Machine-learning estimates, not calculations

We ran estimated HSE06 on a pair made of Mn at an interstitial site and a Zr dopant on a Sc site in cubic scandium oxide (No. 206) (remark: shallow levels aren't counted) and found that its transition level ε(+1/0) measured from the VBM is 4.61 eV.

When a pair made of Co at an interstitial site and a La dopant on a Hf site in monoclinic hafnium oxide (No. 14) is calculated with ML-estimated HSE06 (remark: shallow levels aren't counted), the transition level ε(+3/+2) measured from the VBM is 0.16 eV.

When a pair made of a Ba dopant on a Si site and an As dopant on a C site in beta-silicon carbide is calculated with ML-HSE06 (remark: shallow levels aren't counted), the transition level ε(+2/+1) measured from the VBM is 0.14 eV.

We ran ML-predicted HSE06 on a pair made of a Ti dopant on a W site and a Mo dopant on a W site in 2H-tungsten diselenide (No. 194) (remark: shallow levels aren't counted) and found that its transition level ε(-1/-2) measured from the VBM is 0.71 eV.

When a pair made of a N dopant on an O site and a Be dopant on a Sn site in rutile tin dioxide is calculated with estimated HSE06 (remark: shallow levels aren't counted), the transition level ε(0/-2) measured from the VBM is 2.05 eV.

When a pair made of K at an interstitial site and a Ba dopant on a Si site in β-silicon nitride is calculated with estimated HSE06 (remark: shallow levels aren't counted), the transition level ε(0/-1) measured from the VBM is 1.84 eV.

We ran ML-estimated HSE06 on Nb on Ga's site next to interstitial N in wurtzite GaN (P63mc) (remark: shallow levels aren't counted) and found that its transition level ε(+2/+1) measured from the VBM is 1.12 eV.

When O on Hf's site next to O on Zr's site in HfZrO4 (Pc) (an ordered alloy) is calculated with ML-predicted HSE06 (remark: shallow levels aren't counted), the transition level ε(-3/-4) measured from the VBM is 3.46 eV.

When a pair made of a Li dopant on a Zr site and a Ba dopant on a Zr site in baddeleyite (zirconia) is calculated with surrogate HSE06 (remark: shallow levels aren't counted), the transition level ε(-3/-5) measured from the VBM is 2.71 eV.

When a pair made of a Ge dopant on a Be site and a Fe dopant on a Be site in bromellite (beryllium oxide) is calculated with estimated HSE06 (remark: shallow levels aren't counted), the transition level ε(+3/+2) measured from the VBM is 1.95 eV.

When a pair made of a Hf dopant on an Al site and a Fe dopant on an Al site in corundum (alumina) is calculated with ML-HSE06 (remark: shallow levels aren't counted), the transition level ε(0/-1) measured from the VBM is 6.62 eV.

When O on N's site next to interstitial vanadium (V, which isn't a vacancy) in wurtzite AlN (P63mc) is calculated with estimated HSE06 (remark: shallow levels aren't counted), the transition level ε(+3/+2) measured from the VBM is 1.95 eV.